Surrogate-model predictions for known or invented materials (not simulated directly).

ML-r2SCAN+rVV10 run on rhombohedral Cl6GdLa in R3, (21-34) facet, from the bulk band edges finished: ionization potential (IP) = 8.3 eV
ML-DFT-HSE06 run on monoclinic CaSnSr2Te4 in P2/m, (1 1 1) facet, from the bulk band edges finished: ionization potential (IP) = 4.5 eV
ML-DFT-HSE06 run on monoclinic H2Rb2Te in C2/c, (0 1 0) facet, from the bulk band edges finished: ionization potential (IP) = 4.3 eV
ML-DFT-HSE06 run on monoclinic BaF7InPb in P2, (0 1 0) facet, from the bulk band edges finished: ionization potential (IP) = 8.5 eV
ML-DFT-r2SCAN run on monoclinic Hg2Mg7O9 in P21, (3 1 0) facet, from the bulk band edges finished: ionization potential (IP) = 5.4 eV
ML-DFT-HSE06 run on LuFeO3 in Pnma, (100) surface, from the bulk band edges finished: ionization potential (IP) = 6.9 eV
ML-r2SCAN+U run on monoclinic Ni2O7Sr4 in P21/c, (1 0 0) facet, from the bulk band edges finished: ionization potential (IP) = 3.3 eV
ML-r2SCAN+rVV10 run on monoclinic ordered CsZn0.25Cd0.75Te2 in Cm, (0 0 1) facet, from the bulk band edges finished: ionization potential (IP) = 3.7 eV
ML-DFT-r2SCAN run on orthorhombic actinium fluoride in Pnma, (0 1 0) facet, from the bulk band edges finished: ionization potential (IP) = 9.0 eV
ML-DFT-HSE06 run on tetragonal Ag3GaKO8Y3 in I-4, (1 0 1) facet, from the bulk band edges finished: ionization potential (IP) = 5.1 eV
ML-DFT-HSE06 run on triclinic C24H34N2O12 in P-1, (0 0 1) facet, from the bulk band edges finished: ionization potential (IP) = 6.1 eV
ML-DFT-HSE06 run on monoclinic AlGaSe3 in Cc, (1 0 1) facet, from the bulk band edges finished: ionization potential (IP) = 6.3 eV
ML-DFT-HSE06 run on rhombohedral AgC2O6Tl in R-3, (0001) facet, from the bulk band edges finished: ionization potential (IP) = 6.7 eV
ML-DFT-HSE06 run on RbFeS2 in Immm, (001) surface, from the bulk band edges finished: ionization potential (IP) = 4.8 eV
ML-r2SCAN+rVV10 run on orthorhombic BaSn4Te5 in Immm, (0 0 1) facet, from the bulk band edges finished: ionization potential (IP) = 3.9 eV
ML-DFT-HSE06 run on cubic ordered Cs0.75Rb0.125Na0.125Pb in Pa-3, (1 0 0) facet, from the bulk band edges finished: ionization potential (IP) = 2.5 eV
ML-DFT-r2SCAN run on Zn2Co3O8 in P4332, (100) surface, from the bulk band edges finished: ionization potential (IP) = 6.6 eV
ML-DFT-HSE06 run on orthorhombic Ba8Be3P4Sb4Zn in Cmcm, (1 3 0) facet, from the bulk band edges finished: ionization potential (IP) = 3.2 eV
ML-DFT-r2SCAN run on monoclinic Ba2In2NdO14YZn6 in C2/c, (0 0 1) facet, from the bulk band edges (remark: 4f levels left out) finished: ionization potential (IP) = 5.1 eV
ML-DFT-HSE06 run on AgHg2GaS4 in P21, (10-1) surface, from the bulk band edges finished: ionization potential (IP) = 6.3 eV
ML-r2SCAN+rVV10 run on trigonal BaBi4Mg5 in P-3m1, (11-20) facet, from the bulk band edges finished: ionization potential (IP) = 3.9 eV
ML-DFT-HSE06 run on rhombohedral magnesium hexafluorostannate in R-3, (0001) facet, from the bulk band edges finished: ionization potential (IP) = 12.1 eV
ML-DFT-r2SCAN run on monoclinic Al2Bi3O12Y3 in C2/m, (1 3 1) facet, from the bulk band edges finished: ionization potential (IP) = 5.6 eV
ML-DFT-HSE06 run on monoclinic gallium oxide in C2/m, (0 1 0) facet, from the bulk band edges finished: ionization potential (IP) = 8.2 eV
ML-DFT-r2SCAN run on triclinic ordered Cs1.5Rb4.5InBi5 in P-1, (1 0 -2) facet, from the bulk band edges finished: ionization potential (IP) = 2.6 eV
ML-DFT-HSE06 run on BeNbTlHgS5 in Pc, (102) surface, from the bulk band edges finished: ionization potential (IP) = 6.5 eV
ML-DFT-HSE06 run on orthorhombic barium hexafluoroiridate(IV) in Fdd2, (1 1 1) facet, from the bulk band edges finished: ionization potential (IP) = 8.0 eV
ML-r2SCAN+rVV10 run on cubic cesium telluride in Fm-3m, (1 0 0) facet, from the bulk band edges finished: ionization potential (IP) = 3.0 eV
ML-DFT-r2SCAN run on orthorhombic barium cuprate in Cmcm, (1 1 1) facet, from the bulk band edges finished: ionization potential (IP) = 4.0 eV
ML-r2SCAN+rVV10 run on trigonal Ge2Sb2Se3Te2 in P3m1, (10-12) facet, from the bulk band edges finished: ionization potential (IP) = 4.6 eV
ML-DFT-r2SCAN run on hexagonal rubidium arsenide in P63/mmc, (11-21) facet, from the bulk band edges finished: ionization potential (IP) = 2.0 eV
ML-DFT-HSE06 run on okayamalite (B2Ca2O7Si), (2 0 1) facet, from the bulk band edges finished: ionization potential (IP) = 7.5 eV